Surrogate-model predictions

[surrogate r2SCAN+rVV10] Pm-3m TlCl(110) on P-3m1 Ag2BaS2(0001): work of separation = 0.6 J/m²
[surrogate r2SCAN+rVV10] Cu3Sn(100) grown on SrNbO3(010): work of separation = 1.33 J/m²
[surrogate r2SCAN+rVV10] Pd(001)/PbF2(110) (fluorite type) interface (remark: this method failed a lab check: a work of adhesion's change between two substrates): work of separation = 0.78 J/m²
[surrogate r2SCAN+rVV10] Fm-3m MgO(100) on Pnnm RuAs2(010): work of separation = 0.46 J/m²
[surrogate r2SCAN+rVV10] P-62m Pd2Si(10-10) on Cmcm VB(111): work of separation = 3.5 J/m²
[surrogate r2SCAN+rVV10] ScGe2(021) grown on Sn(110): work of separation = 1.41 J/m²
[surrogate r2SCAN+rVV10] LiGa(111) grown on YB2(10-10): work of separation = 2.83 J/m²
[surrogate r2SCAN+rVV10] Bi(0001)/Pt-terminated PtCoO2(0001) (delafossite type) interface (remark: this method has passed no lab check, and failed one on pairs that react): work of separation = 2.77 J/m²